Machine-learning estimates, not calculations

Compound	Method	Remark	Work of separation [J/m²]
cubic titanium carbide (100)/orthorhombic arsenic pentoxide (100) stack	ML-r2SCAN+rVV10	this method failed a lab check: work of separation	1.9
Pm-3m LuPd(110) on I41/amd Zr9S2(001)	ML-r2SCAN+rVV10	-	2.8
Fm-3m CoSi2(110) on P42/mnm IrO2(110)	ML-r2SCAN+rVV10	-	3.1
cubic LuIr2(111)/orthorhombic copper monotelluride (001) stack	ML-r2SCAN+rVV10	-	1.7
orthorhombic nickel monosilicide (111)/cubic YbIn(110) stack	ML-r2SCAN+rVV10	-	2.7
Pnnm InS(101) on R-3m Th3N4(01-15)	ML-r2SCAN+rVV10	-	0.9
hexagonal tantalum diboride (10-12)/tetragonal lanthanum copper oxysulfide (001) stack	ML-r2SCAN+rVV10	this method failed a lab check: work of separation	2.8
cubic silver(100)/hexagonal strontium(10-11) stack	ML-r2SCAN+rVV10	-	1.5
cubic thorium monoselenide (100)/cubic palladium(100) stack	ML-r2SCAN+rVV10	-	3.6
tetragonal molybdenum dioxide (100)/hexagonal BaAg5(11-21) stack	ML-r2SCAN+rVV10	-	1.2
tetragonal MnIr(110)/cubic thallium hexachloroplatinate (111) stack	ML-r2SCAN+rVV10	this method failed a lab check: work of separation	1.4
Pmmn Cu3Sn(001) on Pnma CaSnO3(010)	ML-r2SCAN+rVV10	this method failed a lab check: work of separation	1
Cmcm YSi(010) on I4/mcm Zr2Si(101)	ML-r2SCAN+rVV10	-	1.9
tetragonal indium(110)/titanium dioxide (101) [P42/mnm] stack	ML-r2SCAN+rVV10	this method failed a lab check: work of separation	0.6
cubic Nb3Au(100)/cubic niobium carbide (100) stack	ML-r2SCAN+rVV10	-	3
cubic vanadium(100)/orthorhombic SrCaGe(100) stack	ML-r2SCAN+rVV10	this method failed a lab check: work of separation	1.3